ML estimates for known or invented materials

- Au1 Ca1 Ga1 in No. 62, Au and Ga on each other's sites, charge: 0: ML-DFT-r2SCAN formation energy of a pair of neighbouring anti-site defects 0.33 eV
- Ac1 Cu1 Hg6 P18 Zn1 in No. 82, copper vacancy (V_Cu) diffusion, ion charge: 3, path: the easiest: ML-HSE06 on a learned potential's paths migration energy barrier 1.75 eV